ML-r2SCAN+rVV10 predicts that the Ni(001)/anti-CdI2-structured Ta₂C(0001) interface (remark: this method failed a lab check) has a work of adhesion (at most twice the metal's surface energy) of 6 J/m².

ML-r²SCAN gives CaPt3Al6 (P21/m) an interband ε2 (0.75 eV) of 45.

ML-r²SCAN gives Ba₃Zr₂V₆SnO₂₄ (Pm, monoclinic) an elastic constant (C13) of 38 GPa.

ML-r2SCAN+SOC gives K₂Zr(AsO₄)₂ (P2₁/c, monoclinic) a conduction spin splitting coefficient α of 0.000 eV Å.

ML-r²SCAN predicts that La₅In₄Al (P4/mmm, tetragonal) has a plasmonic quality −ε1/ε2 at 633 nm of 0.2.

ML-HSE predicts that B₂S₃ (Cmcm, orthorhombic) has an estimated least direct gap of 2.8 eV.

ML-r2SCAN+rVV10 predicts that CaLa₃Y₃S₁₀ (Cmmm, orthorhombic) has an estimated least direct gap with spin-orbit coupling of 1.5 eV.

ML-r²SCAN predicts that Ce₂Rh₃Sn₅ (Cmc2₁, orthorhombic) has a density of 9.0 g/cm³.